Estimated by a model fitted to DFT

zinc-blende GaAs (F-43m), one Si atom in place of a host As atom and the Fe_Ga substitutional defect side by side by ML-estimated HSE06 → binding energy (positive if they attract) (Fermi level at mid-gap) -0.1 eV
bixbyite In2O3, nearest-neighbor pair of a Zr atom occupying an In site and K at an In site by ML-predicted HSE06 (remark: shallow levels aren't counted) → ε(+2/+1) referenced to the valence band edge 0.13 eV
α-Al2O3, nearest-neighbour pair of P on the O sublattice and one Sr atom in place of a host Al atom by estimated HSE06 → energy lowering upon pairing, P_O(+3) + Sr_Al(-1) → P_O–Sr_Al(+2) 3.16 eV
Ge (Fd-3m), +1 state of Ge-site K with an adjacent Ge vacancy, diamond-cubic by ML-r2SCAN → kinetic barrier to long-range diffusion 1.79 eV
β-Ga2O3 (C2/m), Zr_Ga-Zr_Ga complex by ML-HSE06 → binding energy (positive if they attract) (Zr_Ga(+1) + Zr_Ga(+1) → Zr_Ga–Zr_Ga(+2)) -0.31 eV
diamond (C), interstitial F directly beside substitutional Al on the C site by ML-estimated HSE06 → complex binding energy with E_F at the conduction band's bottom -0.97 eV
ZnSe (F-43m), interstitial zirconium diffusion, zinc-blende, charge 0 by ML-predicted HSE06 → rate-limiting migration barrier 1.33 eV
polar orthorhombic HfO2, Y_Hf-Mn_i pair by ML-predicted HSE06 (remark: shallow levels aren't counted) → transition level below conduction band (+4/+3) 5.04 eV